Q: What does ML-DFT (r2SCAN) give for BaZn4O5 (I-4)?
A: The rigidity modulus is 29.8 GPa.

Task: estimate the ML-DFT-PBEsol result for Nb3Cu8WO16 (Cmce, No. 64).
Answer: compression modulus 126 GPa

Task: estimate the ML-PBEsol+U result for Sr4MgV3O12 (I4/mmm, No. 139).
Answer: static dielectric constant ε0 89

Q: What does ML-r2SCAN+rVV10 give for Zr(0001) [P63/mmc]/BeSe(100) [F-43m] (remark: this method failed a lab check)?
A: The W_sep is 2.10 J m⁻².